Machine-learning estimates for possibly hypothetical materials

La2HfO5 [C2/c] | ML-r2SCAN meta-GGA | enthalpy of formation -3.75 eV per atom
Y2ZrPt9 [P4/mmm] | ML-r2SCAN meta-GGA | enthalpy of formation -1.09 eV per atom
CuSn2Ru [Aem2] | ML-r2SCAN meta-GGA | enthalpy of formation -0.06 eV per atom
NdGeNbO6 [P312] | ML-r2SCAN meta-GGA | enthalpy of formation -2.83 eV per atom